SrPdP (001) (space group #129) / ML-r2SCAN / workfunction 1.80 eV
Cs2Tl8Al10HfGe9S40 (space group #81) / ML-HSE06 (remark: without LO-TO splitting) / maximum zone-center phonon frequency (no LO-TO splitting) 504 cm-1